These calculated values have been blurred a little, so none is exact

According to approximate HSE06, a complex of S replacing a C atom and Si in place of one C atom in 4H-SiC has an energy gain upon S_C(0) + Si_C(0) → S_C–Si_C(0) of -0.22 eV.